| formula | space group | system | method | remark | result |
|---|---|---|---|---|---|
| Mn2CoP | P4/mmm | - | ML-r²SCAN | - | estimated E_gap 0.00 eV |
| Mn2Tl3Zn4F15 | R3 | - | ML-r2SCAN+U | without LO-TO splitting | maximum zone-center phonon frequency (no LO-TO splitting) 492 cm-1 |
| Ba3Lu2O6 | I4/mmm | - | ML-DD-r2SCANH with spin-orbit coupling | - | estimated E_gap 4.69 eV |
| TlNbO4 | P21 | point defect H_i | ML-DD-RSH-CAM | further charges may be stable | ε(0/1-) − Ev 3.67 eV |
| NaBeN | I41/acd | (001) surface | ML-r²SCAN | - | surface energy per unit area 0.47 J m⁻² |
| R-3 Pd20Te7(10-11) on a P6/mmm ZrB2(0001) substrate | - | - | ML-r2SCAN+rVV10 | this method failed a lab check | W_sep 4.11 J m⁻² |
| As dissolved in Al at 800 K | - | - | ML-r²SCAN | - | grain-boundary segregation free energy ΔG_seg -0.46 eV |
| La4O3F | Pm-3m | - | ML-r²SCAN | - | estimated E_gap 0.00 eV |
| Cd2(SO4)(OH)2 | C2/c | point defect N_O | ML-HSE06 | further charges may be stable | ε(0/1-) − Ev 2.26 eV |
| NaCrPO4 | P21/m | - | ML-r2SCAN+U | - | average electron effective mass 9.0 m₀ |
| Pt(001) on YOF(0001) (rhombohedral oxyfluoride structure) | - | - | ML-r2SCAN+rVV10 with HSE06 band edges | - | n-type Schottky barrier height 4.26 eV |
| Mn3ScO6 | P1 | - | ML-r2SCANh | - | optical permittivity ε_opt 5.74 |
| La3YCo8P8 | P4/mmm | - | ML-r²SCAN | - | estimated E_gap 0.00 eV |
| Zr2SiO2 | Pm | - | ML-r²SCAN | - | estimated E_gap 0.00 eV |
| glassy SiScOx (Si:Sc = 93:7) | - | - | ML-HSE06 | a learned potential made the glass | estimated bandgap with tail states 6.24 eV |
| Li5MnCl8 | Cmmm | - | ML-r2SCAN+U+rVV10 | - | estimated E_gap 1.00 eV |
| LaY2ZrSc8 | P-1 | - | ML-r²SCAN | - | E_form 0.08 eV/atom |
| glassy GaSiOx (Ga:Si = 92:8) | - | - | ML-r2SCAN+rVV10 | a learned potential made the glass | per-atom formation energy -2.09 eV/atom |
| glassy Si–Sb–Se (18 at.% Si, 4 at.% Sb and 78 at.% Se) | - | - | ML-r²SCAN | a learned potential made the glass | dielectric constant κ (static) 7.6 |
| Fm-3m CaF2(110)/I41/amd HfO2(112) heterojunction | - | - | ML-r2SCAN+rVV10 with HSE06 band edges | - | ΔEv (CaF2 relative to HfO2) -2.60 eV |
| Re2P on Cd2SeTe(001) | - | - | ML-r²SCAN | - | interface energy 1.50 J m⁻² |
| monolayer WS2 on ZrN(100) | - | - | ML-r2SCAN+rVV10 | - | Wad (unrelaxed) 1.05 J m⁻² |
| Ag2B4Se7 | Fdd2 | temperature: 300 | ML-r²SCAN | - | direction-averaged phonon thermal conductivity of the isotopically pure crystal at 300 K from the Boltzmann transport equation with r2SCAN 0.65 W/m-K |
| NaZnPO4 | P21/c | point defect N_O | ML-r2SCAN with HSE06 band edges | further charges may be stable | ε(1+/0) − Ev 0.89 eV |
| B | Fd-3m | - | ML-r²SCAN | - | average linear thermal expansion coefficient at 300 K 2.6 ppm/°C |
| Rb2Na2ThSe4 | C2/m | - | ML-r2SCAN+rVV10 | - | E_form -1.65 eV/atom |
| Im-3m Mo(100)/Fm-3m MnS(100) contact | - | - | ML-r2SCAN+rVV10 with HSE06 band edges | this method failed a lab check | n-type Schottky barrier height 1.25 eV |
| Ba2NiSi2O7 | P-421m | at 300 K | ML-r²SCAN | - | isotopically pure lattice thermal conductivity 2.71 W/m-K |
| Pnma MoO3(100) on R3c BiAlO3(11-20) | - | - | ML-r2SCAN+rVV10 with HSE06 band edges | - | ΔEv (MoO3 relative to BiAlO3) -1.92 eV |
| Fm-3m Ag(110)/P-3m1 CaMg2Sb2(0001) contact, coincidence cell 2 | - | - | ML-r2SCAN+rVV10 with HSE06 band edges | this method failed a lab check | n-type Schottky barrier height 0.70 eV |
| Fe3Ni20B4 | I4/mmm | - | ML-r²SCAN | - | room-temperature resistivity 17.8 μΩ cm |
| LuBi3Mo3PtO17 | I-42m | - | ML-HSE06 | - | estimated E_gap 3.20 eV |